At the ML-r2SCAN level, trigonal RuGa4MgPr (space group P-3) (remark: 4f levels left out) shows an estimated energy gap of 0.00 eV. According to ML-r2SCAN+rVV10, monolayer ZrS2 on VS2 has a W_ad (unrelaxed) of 0.25 J m⁻². At the ML-r2SCAN with HSE06's shift level, amorphous (Nb2O5)0.653(MgO)0.248(SrO)0.099 (remark: a learned potential made the glass; this method failed a lab check) shows an estimated E_g (Tauc) of 4.27 eV. At the ML-r2SCAN level, the (310) surface of ScIn3 (space group Pm-3m) shows a work function of 3.99 eV. According to ML-r2SCAN, Hf55Fe36Ni9 glass (remark: a learned potential made the glass) has a ΔE_form of -0.02 eV atom⁻¹. At the ML-r2SCAN+rVV10 level, amorphous Zr0.79Al0.21O1.197N0.465 (remark: a learned potential made the glass) shows a mass density of 5.17 g/cc. At the ML-r2SCAN+rVV10 level, triclinic HgCdZn2Mg4Se8 (space group P1) shows a formation enthalpy of -1.05 eV atom⁻¹. At the ML-r2SCAN and r2SCAN+rVV10 level, orthorhombic Be3CuBS5 (space group C2221) shows an ε_∞ of 5.90. According to ML-r2SCAN+U, rhombohedral Sc2TiMnO6 (space group R3m) has a formation enthalpy of -3.36 eV atom⁻¹. At the ML-r2SCAN level, monoclinic Al3ScHf3Ca3N10 (space group P21/c) (for T = 300 K) shows an isotopically pure κ_ph of 7.3 W/(m K). According to ML-r2SCAN with HSE06 band edges, Pd5B2 on BeTe(001) (remark: this method failed a lab check) has an n-type SBH of 1.84 eV. At the ML-r2SCAN level, a neutral Se vacancy in orthorhombic MgBa2Se3 (space group Pnma) (Se-rich growth conditions) shows a formation enthalpy of 4.39 eV. According to ML-r2SCAN+D3, amorphous Ge17Si7As4Te50Se22 (remark: a learned potential made the glass) has an energy of formation per atom of -0.03 eV atom⁻¹. At the ML-r2SCAN, quasi-harmonic to first order level, monoclinic V7LuTe5S8 (space group P2/c) shows a r²SCAN orientation-averaged coefficient of linear thermal expansion at 300 K of 13.3 ppm/°C. According to ML-r2SCAN, amorphous Ta47Si40Al7Ti6 oxide (remark: a learned potential made the glass) has an estimated E_g including tail states of 3.60 eV. At the ML-r2SCAN+rVV10 level, monoclinic C14H11IN2S (space group C2/m) shows a hole eff. mass of 6.5 m0. At the ML-r2SCAN level, copper dialuminide on top of Ga2AsP(110) shows a specific interfacial energy of 0.89 J m⁻². At the ML-r2SCAN+rVV10 level, the cobalt disilicide (111)–1L bismuth oxyiodide interface shows a W_ad (unrelaxed) of 0.28 J m⁻². At the ML-r2SCAN level, the Li_Sb–Sb_Li double antisite in monoclinic LiSbP2O8 (space group C2/m) (charge: 0) shows an E_f (close antisite pair) of 3.48 eV. According to ML-HSE06 + SOC, Cd0.75Mg0.25S0.875Se0.125/In0.1875Al0.8125As0.5625Sb0.4375 on InP(110) (remark: this method failed a lab check) has a valence band offset ΔE_v (positive if lower in In0.1875Al0.8125As0.5625Sb0.4375) of -1.72 eV. At the ML-r2SCAN+rVV10 level, amorphous Ga36As14Ge9Se41 (remark: a learned potential made the glass) shows a mass density of 4.92 g/cc. According to ML-r2SCAN+rVV10, orthorhombic Zr6FeCl14 (space group Cmce) has a conduction-band effective mass of 14.1 m0. At the ML-r2SCAN level, trigonal Ga2InGe3 (space group P-3m1) shows a plasma frequency of 5.17 eV. According to ML-r2SCAN+rVV10, amorphous Sn10Ge13Sb43Se34 (remark: a learned potential made the glass) has a mass density of 5.63 g/cc. At the ML-r2SCAN with HSE06's shift level, amorphous (SiO2)0.79(MgO)0.185(B2O3)0.026 (remark: a learned potential made the glass; this method failed a lab check) shows an estimated E_g (Tauc) of 6.78 eV. At the ML-r2SCAN+rVV10 with HSE06 band edges level, P-31m InSiTe3(0001) grown on Pnma La2TiO5(001) shows a valence band offset ΔE_v (positive if lower in La2TiO5) of 0.67 eV. According to ML-HSE06, S on Ag's site in Ag2GeS3 (space group Cmc21) (remark: further charges may be stable) has a charge-state transition level (0/1-) referenced to the VBM of 0.76 eV. At the ML-r2SCAN level, monoclinic YBa2As3 (space group C2/m) shows an estimated energy gap of 0.09 eV. According to ML-r2SCAN+rVV10 with HSE06 band edges, P4/mmm NbIr(101)/P63/mmc InGaO3(10-12) (remark: this method failed a lab check) has an n-type SBH of -0.17 eV. According to ML-r2SCAN, Na2Sn3O7 (space group Pnma) has a hole eff. mass of 5.4 m0. According to ML-r2SCAN and HSE06, monoclinic Cu3TiNa11P6 (space group Pm) has a static ε_r of 12.9. According to ML-r2SCAN, orthorhombic Rh6Ir5FeIn3 (space group Imm2) has an estimated energy gap of 0.00 eV.